# Values estimated by a neural network for real and hypothetical materials (not first-principles results)

| compound | symmetry | functional | highest longitudinal-optic mode frequency at the Brillouin zone centre [cm^-1] |
|---|---|---|---|
| orthorhombic CaNiO₂ | Cmcm | ML-r2SCAN meta-GGA | 641 |
| rhombohedral Ba₃MgPdO₆ | R3̄c | ML-r2SCAN meta-GGA | 596 |
| TbTaO4 | P2/c | ML-r2SCAN meta-GGA | 840 |
| rhombohedral K₁₂Sr₃Zn₃Sb₈ | R3̄m | ML-r²SCAN+rVV10 | 233 |
| trigonal Ce₂S₂Se | P3̄m1 | ML-r2SCAN meta-GGA | 288 |
| monoclinic Ca₂Y₂O₅ | C2/m | ML-r2SCAN meta-GGA | 630 |
| CaCr4HgAs4P4O28 | R-3 | ML-r²SCAN+U | 1122 |
| monoclinic CaNi₂N₄ | P2/c | ML-r²SCAN+U | 1778 |
| monoclinic GaSc₂Al₃Se₆ | C2/m | ML-r²SCAN+rVV10 | 366 |
| cubic MnCr₂Se₄ | Fd3̄m | ML-r2SCAN meta-GGA | 282 |
| SrLiCaInSe4 | P-1 | ML-r2SCAN meta-GGA | 338 |
| triclinic Al(SO₄)F | P1̄ | ML-r²SCAN+U | 1316 |
| AgLaSnS4 | Imma | ML-r2SCAN meta-GGA | 334 |
| monoclinic AlGa₂CrS₆ | C2/c | ML-r2SCAN meta-GGA | 438 |
| MoHfF6 | P-1 | ML-r²SCAN+U | 640 |
| cubic PdGd₂O₄ | Fd3̄m | ML-r²SCAN+U | 580 |